Output of a DFT surrogate for real and hypothetical materials:

With ML-r²SCAN, we obtain for GeRu2O5 (space group Pmn21) an absolute spin polarisation at the Fermi level of 0.9 %.